an ML model of a dielectric-dependent hybrid with spin–orbit coupling gives the KTaO3/LaScO3 heterojunction on a (001) BaTiO3 substrate (remark: this method failed a lab check) a conduction band step from KTaO3 to LaScO3 of 2.58 eV.
ML-DFT (r2SCAN) predicts that Be4B on AlAs(110) has a γ_int of 1.57 J m-2.
ML-r²SCAN+rVV10 predicts that CuAsS (Imm2) has a formation energy from the elements of -0.19 eV/atom.
ML-DFT (r2SCAN) predicts that InAs(001) with a TaC overlayer has a γ_int of 1.33 J m-2.
ML-hybrid DFT (HSE06) predicts that the K vacancy in moskvinite KNa2YSi6O15 (remark: further charges may be stable) has an E(0/-1) - E_VBM of 0.87 eV.
ML-r²SCAN+rVV10 predicts that a film of CuZn(110) on rock salt-type LiCl(001) (remark: this method failed a lab check) has a work of interfacial separation per unit area of 0.28 J m-2.
ML-DFT (r2SCAN) gives Ca8Zn3NiS12 (P1, No. 1) a total (electronic + ionic) dielectric constant of 13.9.
ML-r²SCAN+rVV10 predicts that two-layer TaC4O4F(H2O)2 (remark: this method failed a lab check) has a separation work of 0.377 J m-2.